| Compound | Space group | System | Method | Activation energy for migration [eV] |
|---|---|---|---|---|
| Ba2Ni3O5 | Cmmm | O migration by the vacancy mechanism, charge: -2, path: the easiest | ML-HSE06 on a learned potential's paths | 1.0 |
| Ag2 O21 Si8 | C2/m | Ag diffusion via vacancies, ion charge: 1, path: the easiest | ML-r2SCAN on a learned potential's paths | 1.9 |
| As1 Cd1 Ga1 S1 | R3m | Cd diffusion via vacancies, ion charge: 2, path: the easiest | ML-HSE06 on a learned potential's paths | 0.9 |
| Ag1 Ga1 Mg2 S4 | Pmn2_1 | Ag diffusion via vacancies, ion charge: 1, path: the easiest | ML-r2SCAN on a learned potential's paths | 1.1 |
| Sc8Sn5Sb | I-4 | Sc migration by the interstitial mechanism, path: the easiest | ML-r2SCAN on a learned potential's paths | 0.8 |
| As2 Ca3 Co1 O9 Ru1 | P4_2/mbc | Co diffusion via vacancies, ion charge: 2, path: the easiest | ML-HSE06 on a learned potential's paths | 1.2 |
| Mn6 O12 Sb1 | R-3 | O diffusion via vacancies, path: the easiest | ML-r2SCAN on a learned potential's paths | 0.8 |
| O4 Sr2 Ti1 | I4/mmm | O diffusion via vacancies, ion charge: -2, path: the easiest | ML-r2SCAN on a learned potential's paths | 0.7 |
| B3 Ca4 N6 Na1 | R-3m | Na diffusion via vacancies, ion charge: 2, path: the easiest | ML-r2SCAN on a learned potential's paths | 1.0 |
| YbW2Ge2 | I4/mmm | Yb migration by the vacancy mechanism, path: the easiest | ML-r2SCAN on a learned potential's paths | 2.5 |
| O12 Sr4 Ti1 Zr3 | I4mm | O diffusion via vacancies, ion charge: -2, path: the easiest | ML-HSE06 on a learned potential's paths | 0.6 |
| Co4 Ga3 Mg1 | R-3m | Co diffusion via vacancies, path: the easiest | ML-r2SCAN on a learned potential's paths | 1.5 |
| Sr2CdTeSe2 | Cmc21 | Sr migration by the vacancy mechanism, charge: 2, path: the easiest | ML-HSE06 on a learned potential's paths | 0.8 |
| Ni5 Pr1 Sn1 | P6_3/mmc | interstitial Sn (Sn_i) diffusion, path: the easiest | ML-r2SCAN on a learned potential's paths | 0.7 |
| GeB3O6 | P21/c | B migration by the interstitial mechanism, charge: 2, path: the easiest | ML-r2SCAN on a learned potential's paths | 1.1 |
| Ga1 Ge1 Sm2 | P2_1/m | Ge diffusion via vacancies, path: the easiest | ML-r2SCAN on a learned potential's paths | 1.4 |
| C7 Si3 Ti4 W1 | R-3m | W diffusion via vacancies, path: the easiest | ML-r2SCAN on a learned potential's paths | 4.5 |
| Mg7CdO8 | P4/mmm | Mg migration by the vacancy mechanism, charge: 2, path: the easiest | ML-HSE06 on a learned potential's paths | 1.6 |
| Cd1 Te1 | F-43m | interstitial Cd (Cd_i) diffusion, ion charge: 2, path: the easiest | ML-HSE06 on a learned potential's paths | 0.5 |
| Ba1 Ca3 O12 Ti4 | P4/mmm | O diffusion via vacancies, ion charge: -2, path: the easiest | ML-r2SCAN on a learned potential's paths | 0.6 |
| S1 Sb2 Te2 | R-3m | S diffusion via vacancies, ion charge: -2, path: the easiest | ML-HSE06 on a learned potential's paths | 1.1 |
| Na2 O3 S1 | P2_1/c | Na diffusion via vacancies, ion charge: 1, path: the easiest | ML-r2SCAN on a learned potential's paths | 0.4 |
| ordered Cd0.75Mg0.25Te | P-43m | interstitial Te (Te_i) diffusion, path: the easiest | ML-r2SCAN+rVV10 on a learned potential's paths | 0.2 |
| cubic Cu3B7O13Cl boracite | - | O diffusion via vacancies, ion charge: -2, path: the easiest | ML-HSE06 on a learned potential's paths | 1.0 |
| Bi1 Sb1 Te3 | P2/m | Bi diffusion via vacancies, ion charge: 3, path: the easiest | ML-r2SCAN+rVV10 on a learned potential's paths | 1.5 |
| O6 Pb1 Ra2 Ti1 | P6_3/mmc | interstitial Ra (Ra_i) diffusion, ion charge: 2, path: the easiest | ML-HSE06 on a learned potential's paths | 0.6 |
| Cu1 In3 La3 Pd2 | P-62m | interstitial La (La_i) diffusion, path: the easiest | ML-r2SCAN on a learned potential's paths | 0.6 |
| Al1 As1 | F-43m | Al diffusion via vacancies, ion charge: 3, path: the easiest | ML-r2SCAN on a learned potential's paths | 1.8 |
| Ca1 Ga3 Pd1 | Cmcm | Ga diffusion via vacancies, path: the easiest | ML-r2SCAN on a learned potential's paths | 0.6 |
| SrGe2O5 | C2/c | Sr migration by the vacancy mechanism, charge: 2, path: the easiest | ML-HSE06 on a learned potential's paths | 3.3 |
| Ca1 Mg2 N4 W1 | P2/m | N diffusion via vacancies, ion charge: -3, path: the easiest | ML-HSE06 on a learned potential's paths | 1.5 |
| Ca1 O3 Si1 | P2_12_12_1 | Si diffusion via vacancies, ion charge: 2, path: the easiest | ML-HSE06 on a learned potential's paths | 1.5 |